Task: estimate the ML-HSE06+SOC result for Al0.75Ga0.25P/GaAs on GaAs0.3125P0.6875(001) (remark: this method failed a lab check).
Answer: band offset VBM(first layer) − VBM(second layer) -1.08 eV

Q: What does ML-r²SCAN with HSE06 band edges give for the LaCu2/ZnO (10-10) contact (remark: this method failed a lab check)?
A: The electron injection barrier is -0.32 eV.

Q: What does ML-r²SCAN give for a neutral strontium vacancy defect (Vac_{Sr}) in SnRhSr (P4/nmm, #129) (Sr-rich)?
A: The E_f is 2.50 eV.

Task: estimate the ML-r²SCAN+rVV10 result for SrAs (10-10) [P-62m] on CdZnTe2 (100) [P-4m2] [zincblende (110)] (remark: this method failed a lab check).
Answer: interfacial work of separation 0.93 J m-2